In place of calculations or measurements, all entries below give a machine-learned model's estimate of what the named method would yield. Some random noise has been added.

For reference, the ML-estimated r2SCAN segregation energy (negative when the best interface site is more stable than a site inside the semiconductor) for Ge substituting for Si at the WC (WC type)/Si(001) interface (remark: an idealized interface) is about -0.3 eV.
Checked the ML-estimated r2SCAN segregation energy (negative when the best interface site is more stable than a site inside the semiconductor) for B occupying one Si site in the interfacial region of NbAu2 (relaxed from COD 1510446)/Si(111) (remark: an idealized interface) and got -0.2 eV.
In this work, the defect binding energy (pair and separate parts all uncharged, positive means bound) for a vacancy left by a missing W atom directly beside the Ru_W substitutional defect in monolayer WSe2 at the ML-estimated HSE06 level is about 0.8 eV.
According to ML-estimated HSE06, the attachment energy (one extra neutral interstitial joining a neutral cluster, positive if bound) for a vacancy with four Te on neighbouring lattice sites in silicon with an interstitial Ag atom attached equals about 1.0 eV.
The ML-estimated HSE06 incremental binding energy (separate cluster and interstitial minus the combined complex, all neutral) for the S3V cluster in Si after capturing the B interstitial is about 1.8 eV.
The entry for a defect pair in ZnSe (F-43m) with Re occupying one Zn site next to P occupying one Zn site records the ML-estimated HSE06 binding energy (cost of moving the two defects far apart, all species neutral) as 1.40 eV.
What does ML-estimated r2SCAN+rVV10 give for the impurity-modified work of separation of ZrO2(-111) (baddeleyite structure) covered first with 0.43 ML of O and then with Ru(0001) (remark: this method failed a lab check: a work of adhesion's change between two substrates)? 1.5 J/m².
